Be3Ir/ZrO2, with 4.5 interfacial O atoms per nm² by ML-r²SCAN (remark: a learned potential made the glass) → work of separation W_sep without relaxation 4.28 J m⁻²
Ru6Cu8Be15 [Fm-3m] by ML-r2SCAN, quasi-harmonic to first order → mean linear thermal expansion coefficient at room temperature from r2SCAN 9.7 ×10⁻⁶ K⁻¹
Au2SnMoS6 [Imm2], v_Mo center, at the chemical potential limit most favorable to the defect by ML-r2SCAN+rVV10 with HSE06 band edges (remark: further charges may be stable) → defect formation energy E^f for a mid-gap Fermi level 2.30 eV
La2V2Ge3 [Immm] by ML-r²SCAN → plasma energy 1.51 eV
S7Se [R3m] by ML-vdW-DF-cx → predicted bandgap 1.71 eV
In3WN2 [Pnnn] by ML-r²SCAN → ρ(300 K) 26.1 micro-ohm cm
1L SnS on a Nb2CS2 electrode by ML-r2SCAN+rVV10 → ideal work of separation (unrelaxed) 0.41 J m⁻²
ZnAu2F8 [P2_1/c], Ag_Zn center by ML-r2SCAN with HSE06 band edges (remark: further charges may be stable) → (+/0) thermodynamic transition level above the valence band edge 0.80 eV
Ni2Si contact to AlN(10-10) by ML-r2SCAN with HSE06 band edges (remark: this method failed a lab check) → Schottky barrier Φ_n 2.71 eV
hexagonal BeO(10-10)/double perovskite Ca3WO6(001) heterostructure by ML-r2SCAN+rVV10 with HSE06 band edges → VBM of BeO relative to Ca3WO6 -0.27 eV
Ni3As [Cmcm], (001) slab by ML-r²SCAN → workfunction 4.73 eV
Ba3Ga2SnSi [Imm2] by ML-r²SCAN → predicted bandgap 0.00 eV
amorphous Al48Si38Sr14 oxynitride with 36% N by ML-r²SCAN (remark: a learned potential made the glass) → formation energy per atom -2.37 eV atom⁻¹
cubic calcium fluoride, S_F center by ML-DD-RSH-CAM (remark: further charges may be stable) → (0/−) thermodynamic transition level above the valence band edge 7.16 eV
LiAlB14 [Imma], (112) slab, from the bulk band edges by ML-r²SCAN → ionization energy 5.24 eV
InSb2Te [P-3m1] by ML-r²SCAN → predicted bandgap 0.00 eV
LaCrAl5 [P4/mmm], (001) surface by ML-r²SCAN → workfunction 3.20 eV
monoclinic ZrSe3(001) on top of orthorhombic CaSO4(010) by ML-r2SCAN+rVV10 (remark: this method failed a lab check) → interfacial work of separation 0.26 J m⁻²
amorphous Al66Mg23Lu11 oxide by ML-r2SCAN+rVV10 (remark: a learned potential made the glass) → formation energy per atom -3.24 eV atom⁻¹
crystalline V3Ta/ZrO2 by ML-r²SCAN (remark: a learned potential made the glass; this method failed a lab check) → metal gate effective work function 3.65 eV
Sc4PdGa3 [P3] by ML-r²SCAN → plasma energy 2.12 eV
Ni3B contact to SiGe(001) by ML-r²SCAN → γ_int 0.38 J m⁻²
non-crystalline ZnSnMgOx (Zn:Sn:Mg = 56:30:14) by ML-r²SCAN (remark: a learned potential made the glass) → dielectric constant κ (static) 13.7
manganese distannide [I2_13] by ML-GGA-PBEsol → ρ(300 K) 82 micro-ohm cm